Values estimated by a neural network for possibly hypothetical materials.

With ML-r2SCAN, we obtain for B8 Ga1 Hf5 (R-3m, rhombohedral) a bulk modulus B of 212 GPa. Calculations on Rb vacancy diffusion in Er1 Rb1 S2 (P6_3/mmc, hexagonal) (ion charge: 1, path: the easiest) with ML-HSE06 on a learned potential's paths yield a migration energy ΔEm of 0.5 eV. Calculations on amorphous Y2O3-doped SiO2 (7 mol% Y2O3) with ML-HSE06 (remark: a learned potential made the glass) yield a predicted band gap including tail states of 6.1 eV. Calculations on Al1 In1 O5 Sn1 (C2/m, monoclinic) with ML-r2SCAN yield an electron effective mass of 0.3 m₀.